Machine-learning estimates, not calculations

| crystal | case | theory | complex binding energy, Sn_Ga(+1) + Mn_i(0) → Sn_Ga–Mn_i(+1) [eV] |
|---|---|---|---|
| zinc-blende GaSb | nearest-neighbor pair of an extra, interstitial manganese atom and tin at a gallium site | ML-estimated HSE06 | 0.06 |